PrLu₂NiSbO₄ (space group Cmcm) by ML-r²SCAN (remark: without LO-TO splitting) => top zone-centre optical mode 623 cm-1